Estimates, from a fitted model

Columns: ML-estimated thermal conductivity [W/(cm K)]; ML-estimated Debye temperature θ_D [K]; ML-estimated shear modulus [GPa]
HoKO₈W₂: 0.0289 316 39.2
CuORuSe: 0.0365 249 31.4
ZnSnP₀.₁As₁.₉ (I-42d, No. 122): 0.0358 285 33.8
zirconium monogermanide: 0.162 416 75
Bi₂CdSe₄: 0.0078 171 17.7
LuMg₂Sb₂: 0.0311 255 33.0
Bi₃Ga₅O₁₂: 0.0395 378 54
CuPtSe₂: 0.0290 204 24.7